Surrogate-model predictions

estimated r2SCAN+rVV10 predicts that Pnma NiSi(001) on Pm-3n V3Si(100) has an interfacial work of separation of 3.88 J/m^2.
estimated r2SCAN+rVV10 gives ScSe(100) with a ScB12(100) overlayer an interfacial work of separation of 2.03 J/m^2.
estimated r2SCAN+rVV10 predicts that Pnma TiB(101) on C2/m Ga4GeO8(20-1) (remark: this method failed a lab check: work of separation) has an interfacial work of separation of 2.95 J/m^2.
estimated r2SCAN+rVV10 gives hexagonal NbN(10-10) with a TaO2(101) overlayer an interfacial work of separation of 2.64 J/m^2.
estimated r2SCAN+rVV10 gives La(001) on TiSi2(010) (C54 type) (remark: this method has passed no lab check, and failed one on pairs that react) an interfacial work of separation of 2.79 J/m^2.
estimated r2SCAN+rVV10 gives LaRh2(111) with a TaSi2(0001) overlayer an interfacial work of separation of 3.32 J/m^2.
estimated r2SCAN+rVV10 gives RuSb2(110) with a CdCN2(11-20) overlayer an interfacial work of separation of 0.7 J/m^2.
estimated r2SCAN+rVV10 gives BaTiF6(01-12) with an YB6(110) overlayer (remark: this method failed a lab check: work of separation) an interfacial work of separation of 1.11 J/m^2.
estimated r2SCAN+rVV10 predicts that RbCl(110) with an Ag2SiO3(010) overlayer has an interfacial work of separation of 0.58 J/m^2.
estimated r2SCAN+rVV10 gives Ag2O(100) with a KAs(001) overlayer an interfacial work of separation of 1.45 J/m^2.
estimated r2SCAN+rVV10 predicts that ZrRu(100) with a Nb3Ge(100) overlayer has an interfacial work of separation of 5.08 J/m^2.
estimated r2SCAN+rVV10 gives Te2O5(100) with a TlBiTe2(0001) overlayer an interfacial work of separation of 0.63 J/m^2.
estimated r2SCAN+rVV10 gives Pnma SrRuO3(010) on Ibam Na3AgO2(001) (remark: this method failed a lab check: work of separation) an interfacial work of separation of 1.98 J/m^2.
estimated r2SCAN+rVV10 gives LaPd3(100) with a BaNb4O6(001) overlayer an interfacial work of separation of 2.65 J/m^2.
estimated r2SCAN+rVV10 predicts that Au(111) on BaO-ended cubic perovskite-structured BaTiO3(001) (remark: this method failed a lab check: a work of adhesion's change between two substrates) has an interfacial work of separation of 0.76 J/m^2.
estimated r2SCAN+rVV10 predicts that Mo(110) on ζ-Fe2N-structured V2C(110) (remark: this method has passed no lab check, and failed one on pairs that react) has an interfacial work of separation of 4.66 J/m^2.